Estimated by a model fitted to DFT

{"formula": "theta-Al2O3", "sg": "C2/m", "case": "Mn_Al-W_Al pair", "xc": "ML-HSE06", "remark": "shallow levels aren't counted", "location of ε(+1/0) above the valence band edge [eV]": 3.23}
{"formula": "h-BN", "sg": "P63/mmc", "case": "F_i interstitial next to a Ni interstitial", "xc": "estimated HSE06", "binding energy (positive if they attract) (Fermi level at mid-gap) [eV]": 1.61}
{"formula": "cubic GaAs", "case": "Nb at a site normally held by Ga and the S_As substitutional defect side by side", "xc": "estimated HSE06", "binding energy, neutral complex from neutral partners [eV]": 0.39}
{"formula": "bixbyite In2O3", "case": "complex of Ti at a site normally held by In and Be occupying one In site at nearest-neighbour separation", "xc": "ML-estimated HSE06", "binding energy (positive if they attract) (Be_In(+1) + Ti_In(+1) → Be_In–Ti_In(+2)) [eV]": -0.02}
{"formula": "diamond-cubic Ge", "case": "interstitial vanadium atom adjacent to sulfur on a lattice site", "xc": "estimated hybrid DFT (HSE06)", "remark": "shallow levels aren't counted", "transition level ε(+1/0) measured from the VBM [eV]": 0.6}
{"formula": "monoclinic HfO2", "sg": "P21/c", "case": "nearest-neighbor pair of a Fe atom at an interstitial site and a missing O atom", "xc": "ML-HSE06", "charge-neutral pair binding energy [eV]": 1}
{"formula": "wurtzite AlN", "case": "complex of As substituting for N and Zr in place of one Al atom", "xc": "ML-HSE06", "binding energy associated with As_N(+2) + Zr_Al(+1) → As_N–Zr_Al(+3) [eV]": -0.68}
{"formula": "silicon", "case": "Cu_Si-N_Si complex", "xc": "ML-predicted HSE06", "binding energy (positive if they attract) (Cu_Si(-1) + N_Si(0) → Cu_Si–N_Si(-1)) [eV]": 1.78}
{"formula": "monoclinic ZrO2", "case": "K on the Zr site next to Ti replacing a Zr atom", "xc": "estimated HSE06", "binding energy (positive if they attract) (K_Zr(-1) + Ti_Zr(0) → K_Zr–Ti_Zr(-1)) [eV]": 1.01}
{"formula": "wurtzite GaN", "sg": "P63mc", "case": "interstitial Mn directly beside one Li atom in an interstitial position", "xc": "ML-predicted HSE06", "remark": "shallow levels aren't counted", "ε(+2/+1) above the valence band maximum [eV]": 1.9}
{"formula": "β-Si3N4", "case": "silicon replacing a nitrogen atom beside selenium substituting for nitrogen", "xc": "ML-predicted HSE06", "binding energy of the complex formed via Se_N(+1) + Si_N(+1) → Se_N–Si_N(+2) [eV]": -0.38}
{"formula": "monoclinic Ga2O3", "case": "N_i interstitial beside a Sn atom occupying a Ga site", "xc": "surrogate HSE06", "complex binding energy, Sn_Ga(+1) + N_i(-1) → Sn_Ga–N_i(0) [eV]": 0.62}
{"formula": "3C-SiC", "sg": "F-43m", "case": "Be_Si-N_Si complex", "xc": "ML-predicted HSE06", "reaction energy gain for Be_Si(-2) + N_Si(+1) → Be_Si–N_Si(-1) [eV]": 1.25}
{"formula": "In0.5Ga0.5As, with In and Ga in alternate (001) planes (the real alloy is mostly random)", "case": "1NN complex of a single Be atom replacing In with an extra Cr atom between lattice sites", "xc": "surrogate HSE06", "neutral complex dissociation energy [eV]": 1.18}
{"formula": "alpha-quartz SiO2", "sg": "P3221", "case": "Al on the Si sublattice with one N atom in an interstitial position as its nearest neighbour", "xc": "ML-predicted HSE06", "remark": "shallow levels aren't counted", "-1/-2 ionization level above the VBM [eV]": 5.25}
{"formula": "garnet Y3Al5O12", "case": "Ru in interstitial configuration with charge 0", "xc": "estimated r2SCAN", "hopping barrier for long-range diffusion [eV]": 1}